Compound	Space group	Functional	Shear modulus of elasticity [GPa]
ordered Mg0.2Hg0.8S	#119	ML-r2SCAN+rVV10	14.4
ZnCo5Mn6	#65	ML-DFT (r2SCAN)	96